Estimates, from a fitted model

Each compound, then its ML-estimated band gap [eV]
CsGe5BSe12, 2.11
Sb2Se0.69S2.31, 1.47
In1.52Ga0.48CoSe4, 1.30
Al0.46CuAu0.54S2 [I-42d], 1.37
NaSc0.8In0.2O2, 5.43
Ba2Fe5AgSe10, 0.59
Y1.92La0.08NiMnO6 [P21/c, No. 14], 1.63
Rb2PdBr4, 1.78
Te0.486As8S7.614, 2.04
Mg1.94Zn0.06GeSe4, 2.05
Ni2YSbO6, 2.91
Cs6In6Sn3PtSe20, 1.86
ZnSc2S0.3Se3.7 [Fd-3m, No. 227], 1.44
CoHg(SiN2)2, 2.46
Ge0.75Sn0.25As2, 0.96
NaCrSe6, 0.97
CsGa2HO3, 4.39
NaErS0.02O1.98, 5.95
Sr0.2Ca0.8O, 6.27
Mo0.85W0.15Se2, 1.53
Cu1.7Li0.3SnS3, 1.08
HFeW2O8, 2.39
KNi1.6Co0.4S2, 0.75
W0.995Fe0.005O3, 2.74
KRbTeO4, 3.53
HfHgBrF5, 3.91
Ba3Ta1.8Hf0.2Se9, 1.49
SnS0.05Se0.95, 0.87
Cs2Zn3(GeS4)2, 3.46
Sm2Hg3As3IO12, 3.00
ZnSc2S1.19Se2.81, 1.55
Na0.7Ag0.3F, 4.94